C10H16ClN [P21] by ML-r2SCAN+rVV10 shifted to the HSE06 gap → efficiency of an ideal solar cell 0.5 μm thick by direct absorption 0.0 %